* V₃Te₄ [R3̄m], (011̄8) surface: ML-r2SCAN meta-GGA surface energy γ 0.4 J/m^2
* plutonium(IV) oxide [P2₁2₁2₁], missing Pu atom, in the growth that favours it most: ML-r2SCAN with HSE06 band edges (remark: further charges may be stable) formation energy with the Fermi level at midgap 3.4 eV
* Ba2Au3Zn4Ge [P-4m2]: ML-r2SCAN meta-GGA ħω_p 3.8 eV
* AgNa₃O₂ [Ibam], interstitial H: ML-r2SCAN with HSE06 band edges (remark: further charges may be stable) (0/+1) thermodynamic transition level above the valence band edge 1.5 eV